orthorhombic Cs2PrBr5 in Pnma, #62
functional: ML-r²SCAN+rVV10
conduction-band effective mass: 2.55 m0

tetragonal CaCrF4 in I4/mcm, #140
functional: ML-r²SCAN+U
conduction-band effective mass: 2.77 m0

orthorhombic Gd2YGa3Te4Se3 in Fdd2, #43
functional: ML-r²SCAN+rVV10
conduction-band effective mass: 0.79 m0

trigonal C14H19ClO in P321, #150
functional: ML-r²SCAN+rVV10
conduction-band effective mass: 5.8 m0

orthorhombic Pb2SmCu2AlO7 in Ima2, #46
functional: ML-r²SCAN
conduction-band effective mass: 1.42 m0

monoclinic KLiZrS3 in P2_1/m, #11
functional: ML-r²SCAN
conduction-band effective mass: 1.06 m0

Cs2ZnP4O12 in P21/c
functional: ML-r²SCAN+U
conduction-band effective mass: 0.51 m0

orthorhombic Sr2Sn in Pnma, #62
functional: ML-r²SCAN
conduction-band effective mass: 0.266 m0

triclinic Cs4ZnO3 in P-1, #2
functional: ML-r²SCAN
conduction-band effective mass: 0.43 m0

triclinic C11H11ClN2O6S in P-1, #2
functional: ML-r²SCAN+rVV10
conduction-band effective mass: 8.0 m0

monoclinic RbTlGaAlS4 in C2/c, #15
functional: ML-r²SCAN
conduction-band effective mass: 0.87 m0

monoclinic H7C3O4 in Pm, #6
functional: ML-r²SCAN+rVV10
conduction-band effective mass: 4.8 m0

trigonal CsAgCeBr6 in P-31c, #163
functional: ML-r²SCAN+rVV10
conduction-band effective mass: 48 m0

monoclinic H12C7SN6O9 in P2, #3
functional: ML-r²SCAN+rVV10
conduction-band effective mass: 9.1 m0

monoclinic Fe2TcF8 in C2/m, #12
functional: ML-r²SCAN+U+rVV10
conduction-band effective mass: 14.5 m0

Sr6Gd6Hf2S3O16 in R3
functional: ML-r²SCAN
conduction-band effective mass: 1.08 m0

tetragonal RbKCaBr4 in I4mm, #107
functional: ML-r²SCAN+rVV10
conduction-band effective mass: 0.41 m0

hexagonal Ba3InSiGe3P5 in P6_3mc, #186
functional: ML-r²SCAN+rVV10
conduction-band effective mass: 0.42 m0

rhombohedral Ca4MgSe5 in R-3m, #166
functional: ML-r²SCAN+rVV10
conduction-band effective mass: 0.44 m0

monoclinic Rb2KPuSe4 in P2/m, #10
functional: ML-r²SCAN+rVV10
conduction-band effective mass: 8.5 m0

monoclinic CsTlGeAs2S in C2/m, #12
functional: ML-r²SCAN+rVV10
conduction-band effective mass: 0.46 m0

RbLiTeS4 in Cm
functional: ML-r²SCAN+rVV10
conduction-band effective mass: 0.71 m0

AgAsS3 in P42/mnm
functional: ML-r²SCAN+rVV10
conduction-band effective mass: 1.27 m0

La4Cu6CrSe10 in P-1
functional: ML-r²SCAN
conduction-band effective mass: 4.3 m0